Machine-learning estimates, not calculations

crystal & symmetry & case & functional & hopping barrier for long-range diffusion [eV] \\
\hline
CaF2 & Fm-3m & interstitial Hf atoms [+2], fluorite-type & estimated r2SCAN & 2.13 \\